According to ML-r2SCAN, Tb4IrGa12 intermetallic [Im-3m, #229] (remark: 4f levels left out) has a predicted band gap E_g of 0.00 eV.

At the ML-r2SCAN+rVV10 level, Y5Ge2Bi2 [Cmce, #64] shows a predicted band gap E_g of 0.00 eV.

According to ML-r2SCAN+U, sodium silver cadmium oxide (NaAgCd2O4) [P2/m, #10] has a predicted band gap E_g of 0.44 eV.

At the ML-r2SCAN+U level, GaNi3Mo2P2O15 [P2/m] shows a predicted band gap E_g of 1.61 eV.